Compound; Space group; Functional; Birefringence at 589 nm
Ca2Bi2O7; Pnma; ML-r2SCAN shifted to the HSE06 gap; 0.09